Read every value below as a machine-learned estimate of what the stated method would give, not as a calculation or measurement. Some random noise has been added.

At the surrogate r2SCAN level, the solute segregation energy (energy with the dopant at its preferred interface site less that with it in the semiconductor) for the Hf3Ge2/Ge(110) heterointerface hosting an extra tantalum atom between lattice sites (remark: an idealized interface) is -3.1 eV.
In the surrogate HSE06 description of the Vac$_{\mathrm{Y}}$-Zn$_{\mathrm{Y}}$ complex in cubic yttrium(III) oxide, the pair binding energy (positive means attraction) for neutral pair from neutral constituents is -1.0 eV.
Question: For the complex formed when interstitial hydrogen joins the Zn4V complex in Ge (germanium), what is the attachment energy (one extra neutral interstitial joining a neutral cluster, positive if bound) in surrogate HSE06? Answer: 2.0 eV.
Applied to Ag on Ge's site next to F on Si's site in zinc-blende SiGe (F-43m, an ordered alloy), surrogate HSE06 gives the binding energy (positive if they attract) (between neutral defects) as about 2.54 eV.
Question: For one magnesium atom in place of a host Si atom placed at the Sc3Si5-on-SiGe(001) interface (remark: an idealized interface), what is the bulk-to-interface transfer energy (dopant energy at the best interface site minus that in the semiconductor) in surrogate r2SCAN? Answer: -1.9 eV.
